Estimates for ideal, clean interfaces

ML-estimated r²SCAN+rVV10 predicts that Fm$\bar{3}$m Al(100)/Pnma Ru$_4$Si$_3$(001) has a work of separation W$_{sep}$ of 3.27 J m⁻².
ML-estimated r²SCAN+rVV10 gives Ibam Ti$_6$Ge$_5$(010)/Cmc2$_1$ Cs$_2$Se$_3$(010) (remark: this method failed a lab check: work of separation) a work of separation W$_{sep}$ of 1.03 J m⁻².
ML-estimated r²SCAN+rVV10 predicts that I4/mmm TiH$_2$(101)/P6/mmm TaB$_2$(10$\bar{1}$1) has a work of separation W$_{sep}$ of 2.37 J m⁻².
ML-estimated r²SCAN+rVV10 predicts that Pnma CoB(110) on P-3m1 MgCl2(0001) (remark: this method failed a lab check: work of separation) has a work of separation W$_{sep}$ of 0.32 J m⁻².
ML-estimated r²SCAN+rVV10 gives Pt(001) on NiGe(111) (MnP structure) (remark: this method has passed no lab check, and failed one on pairs that react) a work of separation W$_{sep}$ of 3.99 J m⁻².
ML-estimated r²SCAN+rVV10 predicts that Fddd TiGe$_2$(010)/I4/mcm V$_5$Si$_3$(110) has a work of separation W$_{sep}$ of 3.52 J m⁻².
ML-estimated r²SCAN+rVV10 predicts that Im$\bar{3}$m Fe(100)/Cmme Pb$_2$OClF(010) (remark: this method failed a lab check: work of separation) has a work of separation W$_{sep}$ of 0.73 J m⁻².
ML-estimated r²SCAN+rVV10 predicts that P6$_3$/mmc Hf(10$\bar{1}$0)/I4$_1$/amd ScVO$_4$(110) (remark: this method failed a lab check: work of separation) has a work of separation W$_{sep}$ of 3.88 J m⁻².
ML-estimated r²SCAN+rVV10 gives Pm-3m PbTiO3(110) on F-43m NbRuSb(110) a work of separation W$_{sep}$ of 2.03 J m⁻².
ML-estimated r²SCAN+rVV10 predicts that Pm-3m Pd3Sn(100) on R32 Ni3Se2(01-12) has a work of separation W$_{sep}$ of 1.89 J m⁻².
ML-estimated r²SCAN+rVV10 predicts that P6$_3$/mmc Lu(10$\bar{1}$1)/Cmcm La$_3$TaO$_7$(001) (remark: this method failed a lab check: work of separation) has a work of separation W$_{sep}$ of 2.18 J m⁻².
ML-estimated r²SCAN+rVV10 predicts that R-3c MgCO3(10-14) on P63mc MgTe(10-10) has a work of separation W$_{sep}$ of 0.63 J m⁻².